Machine-learning estimates, not calculations

Sr replacing Hf adjacent to Ca replacing Hf in orthorhombic HfO₂ (hafnium oxide) (Pca2₁, no. 29) was studied in estimated HSE06 (remark: shallow levels aren't counted), where its transition level below conduction band (0/-2) equals 4.8 eV.